Compound	Space group	System	Theory	Remark	Result
Na-Ge-La-O glass (cation ratio Na:Ge:La = 78:15:7)	-	-	ML-r2SCAN+rVV10	a learned potential made the glass	ΔE<sub>f</sub> -2.0 eV/atom
LiI	F-43m	(110) surface	ML-r2SCAN+rVV10	-	E<sub>vac</sub> − E<sub>VBM</sub> 6.9 eV
ML InSe contacted by PdTe<sub>2</sub>	-	-	ML-r2SCAN+rVV10	-	W<sub>ad</sub> (unrelaxed) 0.3 J/m2
CdZnS2	Pna21	Li on Zn's site	ML-r2SCAN with HSE06 band edges	further charges may be stable	acceptor ionization energy (0/-1) 0.3 eV
TiGe<sub>2</sub>N<sub>4</sub>	Pnma	N antisite on the Ti site (N<sub>Ti</sub>)	ML-r2SCAN with HSE06 band edges	further charges may be stable	donor level (+1/0) above E<sub>v</sub> 1.4 eV
double-layer Ta<sub>2</sub>Te<sub>3</sub>	-	-	ML-r2SCAN+rVV10	this method failed a lab check	separation work 0.35 J/m2
ErYO<sub>2</sub>(SeO<sub>4</sub>)	P2<sub>1</sub>/c	-	ML-r2SCAN	-	effective mass (holes) 4 m₀
crystalline NbZr in contact with a-Al<sub>2</sub>O<sub>3</sub>	-	-	ML-r2SCAN	a learned potential made the glass	W<sub>sep</sub> (unrelaxed) 3.7 J/m2
Tl<sub>9</sub>NdTe<sub>6</sub>	I4/m	-	ML-r2SCAN+rVV10	-	compression modulus 29 GPa
Ra<sub>2</sub>NiWO<sub>6</sub>	Fm-3m	-	ML-r2SCAN+U	-	enthalpy of formation -2.6 eV/atom
ML PdSe<sub>2</sub> contacted by Pt(100)	-	-	ML-r2SCAN+rVV10	-	W<sub>ad</sub> (unrelaxed) 2.3 J/m2
C<sub>12</sub>H<sub>10</sub>N<sub>2</sub>O<sub>4</sub>SZn	C2/c	-	ML-r2SCAN+rVV10	-	effective mass (holes) 6 m₀
Pd<sub>5</sub>AuSe<sub>4</sub>S<sub>4</sub>	P2/m	-	ML-HSE06	-	predicted bandgap 0.0 eV
film of cubic Mg<sub>2</sub>Ge(110) on SiO<sub>2</sub>(001) [I-42d]	-	-	ML-r2SCAN+rVV10 with HSE06 band edges	-	valence band step from SiO<sub>2</sub> to Mg<sub>2</sub>Ge 5.4 eV
Pmmn Cu3Al(001) on F-43m InAs(111)B	-	-	ML-r2SCAN+rVV10 with HSE06 band edges	this method failed a lab check	n-SBH -0.1 eV
ML PbI<sub>2</sub> contacted by ZrSiSe	-	-	ML-r2SCAN+rVV10 with HSE06 band edges	this method failed a lab check	n-SBH 0.7 eV
In<sub>0.5625</sub>Al<sub>0.4375</sub>As<sub>0.3125</sub>P<sub>0.6875</sub>/ZnTe<sub>0.625</sub>Se<sub>0.375</sub> heterojunction, coherently strained to (110)-oriented GaAs	-	-	ML-HSE06 + SOC	this method failed a lab check	conduction band step from In<sub>0.5625</sub>Al<sub>0.4375</sub>As<sub>0.3125</sub>P<sub>0.6875</sub> to ZnSe<sub>0.375</sub>Te<sub>0.625</sub> 0.2 eV
hexagonal MnBi(10-10) contact to orthorhombic ThSe<sub>2</sub>(100)	-	-	ML-r2SCAN+rVV10 with HSE06 band edges	this method failed a lab check	n-SBH -0.1 eV
MnZr in contact with a-Al<sub>2</sub>O<sub>3</sub>, interfacial oxygen 7 nm⁻²	-	-	ML-r2SCAN	a learned potential made the glass; this method failed a lab check	effective workfunction Φ<sub>eff</sub> 3.7 eV
Pnma GeSe(001) on P42/mnm MgF2(110), fit 3	-	-	ML-r2SCAN+rVV10 with HSE06 band edges	-	valence band step from MgF<sub>2</sub> to GeSe 6.2 eV
LaThB<sub>4</sub>C<sub>2</sub>	R-3m	-	ML-r2SCAN	-	compression modulus 163 GPa
Rh2AuZn7	P3m1	-	ML-r2SCAN	-	enthalpy of formation -0.3 eV/atom
Ba<sub>2</sub>AlSbO<sub>5</sub>	P2<sub>1</sub>2<sub>1</sub>2<sub>1</sub>	-	ML-r2SCAN	-	enthalpy of formation -2.8 eV/atom
amorphous Hf28V52S12Se8	-	-	ML-r2SCAN with HSE06's shift	a learned potential made the glass; this method failed a lab check	predicted Tauc gap 3.0 eV